Formula  Symmetry  System  Theory  Isotopically pure lattice thermal conductivity [W/(m K)]
BiMg$_2$VO$_6$  P$\bar{1}$  T = 300 K  ML-DFT (r2SCAN)  2.9